Every entry in this file is a machine-learned estimate of what the listed functional would return, not a calculated or measured result. Some random noise has been added.

With estimated r²SCAN+rVV10, the work of separation after relaxation for Ag(111) on SrO-terminated SrTiO3(001) (cubic perovskite type) with 0.42 ML of Ti trapped beneath the film (remark: this method failed a lab check: a work of adhesion's change between two substrates) is 2.0 J/m^2.
With exchange and correlation described by estimated r2SCAN meta-GGA, the work of adhesion (energy per area to part the interface into relaxed surfaces, leaving the impurity where the energy is lower) for the Zn(0001)/Ti-terminated Ti5Si3(10-11) (Mn5Si3 type) stack with 5.7 atoms/nm² of C between the layers (remark: not checked against measurements) is 1.5 J/m^2.
[estimated r2SCAN meta-GGA] The interface segregation energy for a single Ga atom replacing Si sitting between the TiIr3 (relaxed from COD 1523588) film and the Si(001) surface (remark: an idealized interface) is -0.4 eV.
Question: For a vacancy of Cd next to Pt on Cd's site in zinc-blende CdTe (F-43m), what is the Eb for neutral pair from neutral constituents (energy released on pairing) in estimated HSE06 hybrid DFT? Answer: about 0.5 eV.
According to estimated HSE06 hybrid DFT, the complex binding energy (neutral defects, energy cost of separating the pair) for a substitutional vanadium impurity at the Ge site adjacent to a Mn interstitial defect in zinc-blende SiGe (compositionally ordered alloy) equals 1.98 eV.
The estimated r2SCAN meta-GGA prediction for the segregation energy of Sb at a site normally held by Ge at an interface site in the Zr3Si2 (U3Si2 type)/Ge(111) stack (remark: an idealized interface) is about -1.1 eV.
Applied to substitutional N on the Ge site at the buried interface of Pt3Si-covered Ge(001) (remark: an idealized interface), estimated r2SCAN meta-GGA gives the dopant segregation energy (positive if the dopant prefers the semiconductor interior to every interface site) as about -0.72 eV.
Evaluating the interface segregation energy (lowest-energy interface site minus semiconductor bulk site) for an extra Al atom between lattice sites at an interface site in the Rh2Si/Si(111) stack (remark: an idealized interface) with estimated r2SCAN meta-GGA gives -3.8 eV.
Within estimated HSE06 hybrid DFT, the binding energy Eb for neutral defects (energy released on pairing) for an interstitial H atom complexed with Al on the Y site (H_{i}–Al_{Y}) in cubic yttrium(III) oxide (Ia-3) comes to 2.0 eV.
The estimated HSE06 hybrid DFT data give the binding energy (positive if they attract) (between neutral defects) for a complex of a Cl dopant on an O site and an Au interstitial (Cl_O–Auᵢ) in anatase titanium dioxide as 1.6 eV.
Estimated dopant segregation energy (best interface site relative to the semiconductor interior, negative if the interface is preferred) for interstitial Fe at the plane of contact between ScB2 and Si(001) (remark: an idealized interface) (estimated r2SCAN meta-GGA): -2.2 eV.
